Estimates, from a fitted model

Students should remember that Ag2ScGe4O10F has an ML-estimated volume per atom of 13.25 Å³.

Parameter used for ordered Ca0.5Sr0.5Ga2O4 (Imm2) — ML-estimated highest optical mode frequency: 865 cm⁻¹

The ML-estimated Vickers hardness of Sb5S3 takes the value 1.24 GPa.

The room-temperature ML-estimated fundamental band gap of Hg9As3HI6O20 is 2.69 eV.

The ML-estimated band gap E_g of FeIn5S8 equals 0.8 eV.

The ML-estimated band gap shown by K2TeN2 is 2.0 eV.

> what's the room-temperature ML-estimated Young's modulus E of Mg0.9Mn0.1Ni2O3?
219 GPa

We take the ML-estimated bulk modulus of MnNaO4 to be 24.7 GPa.

In contrast, Ga1.79Fe0.21O3 has an ML-estimated fundamental band gap of 3.54 electron volts.

Re: ML-estimated thermal conductivity of Mn2Eu2O7
It's 2.9 W/m·K.

props['Sr1.95Ba0.05PbO4 (Pbam)']['ML-estimated bandgap'] = '2.74 electron volts'

Recall that the ML-estimated formation energy of MoSn2 is 0.02 eV atom⁻¹.

Students should remember that BiLuSeSO has an ML-estimated Debye temperature Θ_D of 200 K.

Regarding BiOBr0.48I0.52, its ML-estimated formation enthalpy is -1.1 eV/atom.

The ML-estimated band gap of Sm0.75Y0.25VO4 (room temperature) is 3.60 eV.

Similarly, the ML-estimated Young's modulus of MoZr2Si4 is 273 gigapascals.